Surrogate-model predictions

- hexagonal lanthana, iodine-arsenic pair (I_O–As_La): ML-predicted HSE binding energy of the complex (As_La[4-] + I_O[-] -> (As_La-I_O)[5-], > 0 is attractive) 1.48 eV
- diamond cubic Si (Fd-3m), N on Si's site next to Pd on Si's site: surrogate HSE binding energy of the complex (N_Si[0] + Pd_Si[-] -> (N_Si-Pd_Si)[-], > 0 is attractive) 1.78 eV
- germanium, sodium-carbon pair (Na_i–C_i): ML-HSE binding energy of the complex (Fermi energy at the valence band edge, > 0 is attractive) 0.42 eV
- carbon (Fd-3m), oxygen-fluorine pair (O_i–F_i): ML-estimated HSE binding energy of the complex (neutral defects, > 0 is attractive) 1.63 eV